A fitted model's guesses for real and hypothetical materials (not calculations)

With ML-r2SCAN, we obtain for V3Pd on an α-Ga2O3 (0001) substrate an interfacial energy σ of -1.0 J/m^2.

With ML-r2SCAN+rVV10, we obtain for NiAl (110)/SrMoO4 (112) (remark: this method failed a lab check) an ideal work of separation (W_sep) of 0.7 J/m^2.

With ML-r2SCAN and HSE06, we obtain for Ho2GeO5 (space group P21/c) a static dielectric constant κ of 13.

With ML-r2SCAN, we obtain for Sc2PdAg2 (space group I4/mmm, No. 139) a bulk modulus B0 of 104 GPa.

Calculations on glassy 33.3La2O3–33.3Al2O3–33.3HfO2 (mol%) with ML-r2SCAN+rVV10 (remark: a learned potential made the glass) yield a modulus of elasticity in tension of 104 GPa.

With ML-r2SCAN, we obtain for SrZn2Au6S12 (space group Cmc2_1, No. 36) a r2SCAN-calculated ε_inf of 8.

With ML-r2SCAN, we obtain for glassy 62.6HfO2–16.6Al2O3–14.7SnO2–6.1Y2O3 (mol%) (remark: a learned potential made the glass) an εs of 16.

With ML-r2SCAN, we obtain for IrSbS (space group Pnma, No. 62) an effective mass (holes) of 0.6 m_0.

With ML-r2SCAN+rVV10, we obtain for a KMnF3 (111) [Pm-3m]/Ti2AlC (0001) [P6_3/mmc] junction (remark: this method failed a lab check) a separation work of 2.7 J/m^2.

Calculations on the neutral point defect v_O in K3SrCa2Rh3O9 (space group P4mm, No. 99) (at the O-rich extreme) with ML-r2SCAN yield a formation energy of 3.0 eV.

With ML-r2SCAN, we obtain for Na3GaRh2O6 (space group I2_13, No. 199) an effective mass (holes) of 7 m_0.

With ML-r2SCAN, we obtain for BaY3MgPd6Au3 (space group Pmm2) an unscreened plasma frequency of 3.8 eV.